Output of a DFT surrogate for real and hypothetical materials (not simulated directly):

[ML-r²SCAN] Sr3CeAl3Rh6Au6 in No. 12: B/G = 2.77